Machine-learning estimates, not calculations

When interstitial vanadium diffusion in diamond-cubic Si (Fd3̄m, #227) (singly negative) is calculated with surrogate r2SCAN, the migration barrier is 1.39 eV. When vacancy-assisted diffusion of substitutional arsenic on oxygen sites in tetragonal SnO (P4/nmm, #129) (singly negative) is calculated with surrogate r2SCAN, the migration barrier is 2.16 eV. When vacancy-assisted diffusion of substitutional tantalum on zirconium sites in tetragonal ZrO₂ (P4₂/nmc, #137) (triply negative) is calculated with ML-r2SCAN, the migration barrier is 3.6 eV. When In migration by the vacancy mechanism in SiC (P63mc) (4H, on C's site, paired with a vacancy of C, charge -1) is calculated with surrogate r2SCAN, the migration barrier is 4.85 eV. When vacancy-assisted diffusion of substitutional copper on zinc sites in wurtzite ZnO (P6₃mc, #186) (triply negative) is calculated with ML-HSE06, the migration barrier is 1.19 eV. When Feᵢ migration in bixbyite In₂O₃ (Ia3̄, #206) (singly positive) is calculated with estimated r2SCAN, the migration barrier is 0.65 eV. We ran ML-estimated r2SCAN on Seᵢ migration in polar orthorhombic HfO₂ (Pca2₁, #29) (net charge 0) and found that its migration barrier is 1.16 eV. We ran ML-r2SCAN on Alᵢ migration in bulk 2H-MoS₂ (P6₃/mmc, #194) (singly negative) and found that its migration barrier is 1.2 eV.